Estimated by a model fitted to DFT

The H-Ge pair (H_i–Ge_Zn) in InGaZnO4 (space group P2/m, monoclinic) (an ordered alloy) was studied in ML-estimated hybrid DFT (HSE06), where its pairing energy (positive if bound) for Ge_Zn[2+] + H_i[1+] -> (Ge_Zn–H_i)[3+] equals -0.67 eV.
The Cr-Zr pair (Cr_i–Zr_Hf) in monoclinic HfO2 was studied in estimated hybrid DFT (HSE06), where its pairing energy (positive if bound) for Zr_Hf[0] + Cr_i[0] -> (Zr_Hf–Cr_i)[0] equals 0.1 eV.
The Y-Fe pair (Y_Ga–Fe_Ga) in wurtzite GaN (space group P6_3mc, hexagonal) was studied in ML-estimated hybrid DFT (HSE06), where its pairing energy (positive if bound) for EF at midgap equals 0.07 eV.
The Sc-As pair (Sc_Al–As_N) in 2H-AlN was studied in ML-hybrid DFT (HSE06), where its pairing energy (positive if bound) for EF at midgap equals -0.05 eV.
The H-C pair (H_i–C_i) in zinc-blende GaP (space group F-43m, cubic) was studied in ML-predicted hybrid DFT (HSE06), where its pairing energy (positive if bound) for C_i[1−] + H_i[1+] -> (C_i–H_i)[0] equals 2.22 eV.
Hf on Si's site next to S on O's site in α-quartz SiO2 (space group P3221) was studied in ML-predicted hybrid DFT (HSE06), where its pairing energy (positive if bound) for EF at midgap equals 0.08 eV.
Within ML-estimated hybrid DFT (HSE06), the Zr-Cu pair (Zr_In–Cu_In) in bixbyite In2O3 (space group Ia-3, cubic) is found to have a pairing energy (positive if bound) for EF at the CBM of 0.92 eV.
The H-F pair (H_i–F_i) in MgO (space group Fm-3m, cubic) was studied in ML-estimated hybrid DFT (HSE06), where its pairing energy (positive if bound) for F_i[0] + H_i[1+] -> (F_i–H_i)[1+] equals 0.61 eV.
The Te-P pair (Te_Si–P_C) in 4H-SiC was studied in ML-predicted hybrid DFT (HSE06), where its pairing energy (positive if bound) for neutral pair from neutral constituents equals 0.5 eV.
Within ML-predicted hybrid DFT (HSE06), the Co-Se pair (Co_i–Se_Si) in Si-I is found to have a pairing energy (positive if bound) for Se_Si[0] + Co_i[0] -> (Se_Si–Co_i)[0] of 0.63 eV.
Within ML-estimated hybrid DFT (HSE06), the Ta-Si pair (Ta_Ga–Si_As) in CuAu-I ordered In0.5Ga0.5As (an ordered alloy) is found to have a pairing energy (positive if bound) for neutral pair from neutral constituents of 1.2 eV.
The Re-Lu pair (Re_Si–Lu_Si) in β-Si3N4 was studied in estimated hybrid DFT (HSE06), where its pairing energy (positive if bound) for EF at the CBM equals -0.9 eV.